Compound & Symmetry & Case & Theory & Remark & Result \\
\hline
PbY$_4$Sb$_3$(001) slab & I4/mmm, #139 & - & ML-DFT-r2SCAN & - & surface formation energy 0.62 J m⁻² \\
junction between Ge$_{0.75}$Si$_{0.25}$ and Sn, strained to Si$_{0.75}$Ge$_{0.25}$ (001) & - & - & ML-HSE06 + SOC & this method failed a lab check & CBM of Sn relative to Si$_{0.25}$Ge$_{0.75}$ -0.11 eV \\
amorphous As30Si8Se46S16 & - & - & ML-r²SCAN+D3 & a learned potential made the glass & predicted E$_g$ excluding tail states 1.91 eV \\
BiP$_2$O$_6$F & P2$_1$, #4 & - & ML-r²SCAN+rVV10 & - & electron effective mass 1.58 mₑ \\
LaBiSe$_3$ & R3m, #160 & - & ML-r²SCAN+rVV10 & - & electron effective mass 0.38 mₑ \\
dinickel trisulfide & R$\bar{3}$m, #166 & neutral vacant sulfur site (VS), at the S-rich extreme & ML-r²SCAN+rVV10 & - & E$_f$ 1.39 eV \\
Sc4Sn3O12 & P1 & interstitial Sn & ML-r²SCAN with HSE06 band edges & further charges may be stable & trap level E$_t$ − E$_v$ (1+/0) 4.05 eV \\
amorphous Hf35Na25P25Sc15 oxynitride with 40% N & - & - & ML-r²SCAN+rVV10 & a learned potential made the glass & energy of formation -2.45 eV atom⁻¹ \\
Al0.0625Ga0.9375Sb/In0.6875Al0.3125As on In0.1875Al0.8125Sb(001) & - & - & ML-HSE06 + SOC & this method failed a lab check & VBM of Al$_{0.0625}$Ga$_{0.9375}$Sb relative to In$_{0.6875}$Al$_{0.3125}$As 0.53 eV \\
Al$_3$Mg$_2$Si$_5$(10$\bar{1}$) slab & Pm, #6 & - & ML-DFT-r2SCAN & - & E$_{vac}$ − E$_F$ 4.07 eV \\
BiSn$_4$Au$_3$Sr$_2$ & R$\bar{3}$m, #166 & - & ML-DFT-r2SCAN & - & G 13.8 GPa \\
Ho2AlGe2 & Immm & - & ML-DFT-r2SCAN & - & G 57 GPa \\